Estimates for ideal, clean interfaces

At the ML-predicted r²SCAN+rVV10 level, a film of bcc V(110) on bcc K(110) shows a work of separation per unit area of 0.9 J m⁻².
According to ML-predicted r²SCAN+rVV10, a film of orthorhombic Ca3VN3(001) on antifluorite Na2O(110) has a work of separation per unit area of 1.2 J m⁻².